At the ML-HSE06 hybrid DFT level, orthorhombic Eu4YFe3O12 [Pnma] shows a refraction index of 2.23.
At the ML-r2SCAN meta-GGA level, cubic CaSc2Mn3 [Ia-3] shows a DOS(E_F) of 0.81 per eV per atom.